Estimates from a network trained on simulations for known or invented materials:

Compound & Symmetry & Theory & Result \\
\hline
orthorhombic Na$_2$Ga(SeO$_4$)F$_3$ & Pbcn, orthorhombic & ML-r²SCAN & predicted bandgap energy 4.22 eV \\
tetragonal Ga$_2$IrIn & P4/mmm, tetragonal & ML-r²SCAN & intraband plasma frequency 6.20 eV \\